Estimated by a model fitted to DFT

We ran ML-estimated r2SCAN+rVV10 on cubic ThP(100) on tetragonal BaTiO3(110) (remark: this method failed a lab check: work of separation) and found that its work of separation is 1.78 J/m².
We ran ML-estimated r2SCAN+rVV10 on Ia-3 La2O3(110) on Pnma CaSnO3(001) and found that its work of separation is 1.5 J/m².
When hexagonal La(0001) on cubic VIr3(110) is calculated with ML-estimated r2SCAN+rVV10, the work of separation is 4.44 J/m².
We ran ML-estimated r2SCAN+rVV10 on cubic ErAs(100) on hexagonal TaB2(10-11) and found that its work of separation is 1.62 J/m².
We ran ML-estimated r2SCAN+rVV10 on Pb(001) on a HfN(001) (rock salt structure) substrate (remark: this method has passed no lab check, and failed one on pairs that react) and found that its work of separation is 1.37 J/m².
When P-3m1 ZrTe2(0001) on P-3m1 SrMg2As2(0001) is calculated with ML-estimated r2SCAN+rVV10 (remark: this method failed a lab check: work of separation), the work of separation is 0.46 J/m².
When Pb(111) on V2C(110) (ζ-Fe2N structure) is calculated with ML-estimated r2SCAN+rVV10 (remark: this method has passed no lab check, and failed one on pairs that react), the work of separation is 2.24 J/m².
When cubic ZrRh3(110) on orthorhombic Ca3SiO(001) is calculated with ML-estimated r2SCAN+rVV10 (remark: this method failed a lab check: work of separation), the work of separation is 2.48 J/m².
When orthorhombic CaAg(111) on SiO2(100) (I-42d) is calculated with ML-estimated r2SCAN+rVV10 (remark: this method failed a lab check: work of separation), the work of separation is 2.7 J/m².
We ran ML-estimated r2SCAN+rVV10 on cubic Cr(110) on tetragonal ZnSnAs2(110) (remark: this method failed a lab check: work of separation) and found that its work of separation is 2.48 J/m².
We ran ML-estimated r2SCAN+rVV10 on cubic HoRh(111) on hexagonal Ru(0001) and found that its work of separation is 3.77 J/m².
We ran ML-estimated r2SCAN+rVV10 on I41md NbP(101) on C2/c Lu2SiO5(10-1) (remark: this method failed a lab check: work of separation) and found that its work of separation is 1.07 J/m².
When P63/mmc Mg(0001) on C2/m Pt3Si(110) is calculated with ML-estimated r2SCAN+rVV10, the work of separation is 3.27 J/m².
When I-4 Zr3Te(110) on P6/mmm YSi2(10-10) is calculated with ML-estimated r2SCAN+rVV10, the work of separation is 3.28 J/m².
When cubic NbN(100) on tetragonal Hf2Si(001) is calculated with ML-estimated r2SCAN+rVV10, the work of separation is 3.07 J/m².
When Im-3m Na(100) on F-43m AlSb(100) is calculated with ML-estimated r2SCAN+rVV10 (remark: this method failed a lab check: work of separation), the work of separation is 1.16 J/m².
When R-3 MgPdF6(01-12) on Pca21 ZrO2(100) is calculated with ML-estimated r2SCAN+rVV10, the work of separation is 1.21 J/m².
When hexagonal CaAgAs(10-10) on cubic BeSe(111)A is calculated with ML-estimated r2SCAN+rVV10, the work of separation is 1.16 J/m².
When W(110) on a BN(0001) (layered boron nitride structure) substrate is calculated with ML-estimated r2SCAN+rVV10 (remark: this method failed its lab check), the work of separation is 0.94 J/m².
We ran ML-estimated r2SCAN+rVV10 on tetragonal ThCl4(001) on cubic TiNiSn(100) and found that its work of separation is 0.81 J/m².
We ran ML-estimated r2SCAN+rVV10 on P63mc Ru7B3(10-10) on P6422 TaSi2(10-11) and found that its work of separation is 4.84 J/m².
When monoclinic Pt3Si(10-1) on cubic MgPd(100) is calculated with ML-estimated r2SCAN+rVV10, the work of separation is 3 J/m².
We ran ML-estimated r2SCAN+rVV10 on orthorhombic Cu3Al(100) on hexagonal AlB2(0001) and found that its work of separation is 2.81 J/m².
We ran ML-estimated r2SCAN+rVV10 on cubic Fe(111) on rhombohedral MoB2(01-12) and found that its work of separation is 4 J/m².
When cubic ZnTe(111)B on cubic Mg2Ge(111) is calculated with ML-estimated r2SCAN+rVV10, the work of separation is 1 J/m².
We ran ML-estimated r2SCAN+rVV10 on orthorhombic NiGe(001) on cubic Rh(111) and found that its work of separation is 3.53 J/m².
When cubic ZrC(100) on trigonal ZrSe2(0001) is calculated with ML-estimated r2SCAN+rVV10 (remark: this method failed a lab check: work of separation), the work of separation is 0.72 J/m².
When cubic ZrC(100) on monoclinic Hf2Te(001) is calculated with ML-estimated r2SCAN+rVV10, the work of separation is 1.31 J/m².
When orthorhombic Pd3S(001) on hexagonal Ru(0001) is calculated with ML-estimated r2SCAN+rVV10, the work of separation is 3.2 J/m².
We ran ML-estimated r2SCAN+rVV10 on P4/nmm HfSiS(001) on R3m GeTe(11-20) (remark: this method failed a lab check: work of separation) and found that its work of separation is 0.37 J/m².
We ran ML-estimated r2SCAN+rVV10 on cubic Nb3Te(100) on cubic Nb3Ge(100) and found that its work of separation is 4.79 J/m².
We ran ML-estimated r2SCAN+rVV10 on cubic Mg2Ge(110) on tetragonal RbN3(001) and found that its work of separation is 0.66 J/m².